Approximate values from a learned model for materials that may not exist.

Within an ML model of a dielectric-dependent hybrid with spin–orbit coupling, the LaInO3/Ba0.5Ca0.5Hf0.75Ge0.25O3 interface (substrate: NaSbO3(001)) (remark: this method failed a lab check) is found to have a VBO (first layer − the second layer) of 0.76 eV.
the β-AlGaO3/β-Al0.75In0.5Ga0.75O3 interface (substrate: β-Al0.5Ga1.5O3(001)) was studied in an ML model of a dielectric-dependent hybrid with spin–orbit coupling (remark: this method failed a lab check), where its VBO (first layer − the second layer) equals -0.31 eV.
the KNbO3/BaxPb1−xTiO3 (x = 0.5) interface (substrate: LaInO3(001)) was studied in an ML model of a dielectric-dependent hybrid with spin–orbit coupling (remark: this method failed a lab check), where its VBO (first layer − the second layer) equals -0.38 eV.
Within an ML model of a dielectric-dependent hybrid with spin–orbit coupling, the PbTiO3/NaTaxNb1−xO3 (x = 0.25) interface (substrate: PbSnO3(001)) (remark: this method failed a lab check) is found to have a VBO (first layer − the second layer) of 0.88 eV.